Surrogate-model predictions for real and hypothetical materials

* VWNiPt3 [Pmmn]: ML-DFT (r2SCAN) plasma frequency 3.7 eV
* Zr2Si2Pd3Pt3 [Cmcm, orthorhombic]: ML-DFT (r2SCAN) plasma frequency 3.1 eV
* NbW2Mo [Fm-3m]: ML-DFT (r2SCAN) plasma frequency 7.3 eV
* SnGeAs2 [I-42d]: ML-DFT (r2SCAN) plasma frequency 2.1 eV